Neural-network predictions (not calculations):

With ML-r2SCAN meta-GGA, we obtain for Tl2BiYS4 [R-3m, no. 166] a mass per unit volume of 6.44 g cm⁻³. Calculations on Bi2(FeO2)(FeO3) [Pm, no. 6] with ML-r2SCAN meta-GGA yield a mass per unit volume of 7.87 g cm⁻³. With ML-r2SCAN+rVV10, we obtain for Ag2MgGeS4 [I-4, no. 82] a mass per unit volume of 4.14 g cm⁻³. Calculations on In2SiPo [I-42d, no. 122] with ML-HSE06+D3 yield a mass per unit volume of 6.25 g cm⁻³. With ML-HSE06+D3, we obtain for Sc2SiBr2 [P-3m1, no. 164] a mass per unit volume of 3.84 g cm⁻³. Calculations on MgCo3S4 [R-3m, no. 166] with ML-r2SCAN+rVV10 yield a mass per unit volume of 4.64 g cm⁻³. Calculations on Cs2HfAs2 [P-4m2, no. 115] with ML-r2SCAN+rVV10 yield a mass per unit volume of 5.19 g cm⁻³. With ML-HSE06 hybrid DFT, we obtain for Ag4Mn(BO3)2 [Pnnm, no. 58] a mass per unit volume of 6.04 g cm⁻³. With ML-r2SCAN meta-GGA, we obtain for Y6Nb4CrPb [P4/mmm, no. 123] a mass per unit volume of 6.59 g cm⁻³. With ML-HSE06 hybrid DFT, we obtain for Sr3Cu12CoSn16O48 [Fmm2, no. 42] a mass per unit volume of 6.70 g cm⁻³. Calculations on WMoO5 [P-1, no. 2] with ML-r2SCAN+rVV10 yield a mass per unit volume of 7.30 g cm⁻³. Calculations on Cu8Ir5Pd5 [Cm, no. 8] with ML-r2SCAN meta-GGA yield a mass per unit volume of 14.0 g cm⁻³.